A fitted model's guesses for real and hypothetical materials:

With ML-r²SCAN with HSE06's shift, we obtain for amorphous Al₁₇.₇Si₁₁.₁W₉.₆O₂₉.₆N₃₂ (remark: a learned potential made the glass; this method failed a lab check) a refractive index at 633 nm of 2.072.